Formula  Symmetry  Method  Minimum unscreened plasma energy over polarizations [eV]
Hf3Zr3FeSn2  P-62m  ML-r2SCAN  1.78
Nb4AgC2N  P-6m2, hexagonal  ML-r2SCAN  2.40
Sr2PtSi2  C2/m, monoclinic  ML-r2SCAN  1.56
Ta2Nb9VMo  P-3m1  ML-r2SCAN  5.28
LaTl4In  Pmma, orthorhombic  ML-r2SCAN  3.69
Y6BaS5  C2/m, monoclinic  ML-r2SCAN  2.71
TaSb5  C2/m, monoclinic  ML-r²SCAN+rVV10  2.34
Ba2Au5In3  Ibam, orthorhombic  ML-r2SCAN  3.06